| Compound | Theory | Remark | Young's modulus [GPa] |
|---|---|---|---|
| Fe$_{0.59}$Hf$_{0.15}$W$_{0.11}$B$_{0.15}$ amorphous alloy | ML-r2SCAN | a learned potential made the glass; the modulus is about 15% above a fully relaxed glass's | 153 |